{"compound": "Ca1 Cu4 Zn1 (110)", "space_group": "I4/mmm", "method": "ML-DFT-r2SCAN", "electron work function [eV]": 3.50}
{"compound": "Al4 Ca1 S8 Sn1", "space_group": "C2", "method": "ML-DFT-HSE06", "predicted electronic band gap [eV]": 3.31}
{"compound": "CaBi6O4(AsO4)4", "space_group": "P-1", "method": "ML-DFT-HSE06", "high-frequency dielectric constant ε_∞": 4.27}
{"compound": "La1 Li1 O2", "space_group": "P4/mmm", "method": "ML-DFT-r2SCAN", "K_0 [GPa]": 126}
{"compound": "Pnnm Pd2B(110) on F-43m ScAuSn(110)", "method": "ML-r2SCAN+rVV10", "remark": "this method failed a lab check", "interface separation energy [J/m²]": 2.57}
{"compound": "non-crystalline Ge21Se74S5", "method": "ML-r2SCAN+rVV10", "remark": "a learned potential made the glass", "mass density (ρ) [g cm⁻³]": 4.05}
{"compound": "La2Sn5 on 6H-SiC(000-1)", "method": "ML-DFT-r2SCAN", "interfacial energy [J/m²]": 1.53}
{"compound": "monolayer SnS2 on CuZn(110)", "method": "ML-r2SCAN+rVV10", "work per unit area to rigidly separate the interface [J/m²]": 4.73}
{"compound": "Au1 Mn1 Pd2 (331)", "space_group": "Fm-3m", "method": "ML-DFT-r2SCAN", "surface energy γ [J/m²]": 1.54}
{"compound": "Mg2 Sb2 Si1 Te1", "space_group": "I-4m2", "system": "Mg vacancy, at the defect's most favorable μ limit", "method": "ML-r2SCAN+rVV10 with HSE06 band edges", "remark": "further charges may be stable", "midgap formation energy [eV]": 1.60}
{"compound": "Hf2 Mn1 Ni3 Sb3", "space_group": "Imm2", "method": "ML-DFT-r2SCAN", "G-modulus [GPa]": 67}
{"compound": "PbHfO3/CaSnO3 interface, pseudomorphic on Ba0.5Ca0.5HfO3(001)", "method": "an ML model of a dielectric-dependent hybrid+SOC", "remark": "this method failed a lab check", "CBO (CaSnO3 relative to PbHfO3) [eV]": -0.39}
{"compound": "La4 Lu2 O21 Ti6", "space_group": "Fd-3m", "method": "ML-DFT-r2SCAN", "remark": "without LO-TO splitting", "highest optical phonon frequency at Γ [1/cm]": 793}
{"compound": "GaSb0.375As0.625/Al0.0625In0.9375As interface, pseudomorphic on InAs0.5P0.5(001)", "method": "ML-HSE06+SOC", "remark": "this method failed a lab check", "CBO (In0.9375Al0.0625As relative to GaAs0.625Sb0.375) [eV]": -0.35}
{"compound": "Cu1 Ga3 Pd2 Zn3", "space_group": "P-62m", "method": "ML-DFT-r2SCAN", "bulk resistivity at room temperature [μΩ-cm]": 15.0}
{"compound": "a-SiO2/(Ga,In)O_x/a-HfO2 (Ga:In = 75:25 in the interlayer)", "method": "ML-DFT-r2SCAN", "remark": "a learned potential made the glass; this method failed a lab check; the HfO2 is largely crystalline", "change in threshold voltage [V]": 0.047}
{"compound": "Ir1 Li6 O6", "space_group": "R-3", "system": "O interstitial", "method": "an ML model of the study of a defect (r2SCAN, against HSE06's band edges)", "remark": "further charges may be stable", "formation energy of the defect with the Fermi level at mid-gap, under growth conditions that favour it [eV]": 2.38}
{"compound": "Ca7ScSnGe6Rh2", "space_group": "Pmmm", "system": "(010) surface", "method": "ML-DFT-r2SCAN", "surface energy γ [J/m²]": 0.76}
{"compound": "Mo(110) on SrF2(110) (fluorite structure)", "method": "ML-r2SCAN+rVV10 with HSE06 band edges", "Schottky barrier height for electrons [eV]": 3.02}
{"compound": "Co2 Cu4 O10 Sc1 Y1", "space_group": "P-1", "method": "ML-r2SCAN+U", "predicted electronic band gap [eV]": 0.97}
{"compound": "C10H13NOS (001)", "space_group": "P-1", "method": "ML-DFT-r2SCAN", "oxygen adsorption energy calculated with the r²SCAN functional [eV]": 2.11}
{"compound": "As1 P2 Zn1 (1-10)", "space_group": "P-1", "method": "ML-DFT-r2SCAN", "electron work function [eV]": 5.17}
{"compound": "Cr3 Cu3 Li1 Na2 Te9", "space_group": "P2_1/m", "method": "ML-r2SCAN+rVV10", "E_form [eV/atom]": -0.50}
{"compound": "t-CPPD (Ca2P2O7·2H2O)", "system": "absolute temperature 300 K", "method": "ML-DFT-r2SCAN", "k_L (no isotope scattering) [W/(m·K)]": 2.39}
{"compound": "Al3 Ca3 O14 Sb1 Si2", "space_group": "P321", "system": "neutral O vacancy, under oxygen-rich conditions", "method": "ML-DFT-r2SCAN", "formation energy [eV]": 4.38}
{"compound": "AlPMg4·2H2O (001)", "space_group": "P2_1/c", "method": "ML-r2SCAN+rVV10", "E_vac − E_VBM [eV]": 5.00}
{"compound": "In1 Mn1 O6 Ru1 Sr1", "space_group": "P2_1", "method": "ML-r2SCAN+U", "E_form [eV/atom]": -2.04}
{"compound": "As2 Bi1 Co1 Zr2 (001)", "space_group": "C2/m", "method": "ML-DFT-r2SCAN", "electron work function [eV]": 4.35}
{"compound": "Ag8 Al21 As3 La4 Sc28", "space_group": "Cm", "system": "neutral Sc vacancy, under scandium-rich conditions", "method": "ML-DFT-r2SCAN", "formation energy [eV]": 1.11}
{"compound": "Sc4Si9N16", "space_group": "Fm-3m", "system": "(110) surface, from the bulk band edges", "method": "ML-DFT-HSE06", "E_vac − E_VBM [eV]": 6.00}
{"compound": "GaSb0.625As0.375/Zn0.5625Cd0.4375Se0.9375Te0.0625 interface, pseudomorphic on GaAs(001)", "method": "ML-HSE06+SOC", "remark": "this method failed a lab check", "VBO (GaAs0.375Sb0.625 relative to Zn0.5625Cd0.4375Se0.9375Te0.0625) [eV]": 1.39}
{"compound": "amorphous Al66Si34 oxide", "method": "ML-r2SCAN+rVV10", "remark": "a learned potential made the glass", "mass density (ρ) [g cm⁻³]": 2.82}